Surrogate-model predictions

Task: estimate the ML-r²SCAN+rVV10 result for YPO$_{4}$(100) (I4$_{1}$/amd) covered by Pt$_{6}$Si$_{5}$(001) (P2$_{1}$/m) (remark: this method failed a lab check: work of separation).
Answer: work of separation 1 J m⁻²

Task: estimate the ML-r²SCAN+rVV10 result for La$_{2}$O$_{2}$Te(103) (I4/mmm) covered by RbErS$_{2}$(10$\bar{1}$4) (R$\bar{3}$m).
Answer: work of separation 1.1 J m⁻²